Properties predicted by machine learning for materials that may not exist (not calculations)

When CaTiSb [P4/nmm] is calculated with ML-r2SCANh, the estimated band gap Eg is 0.13 eV.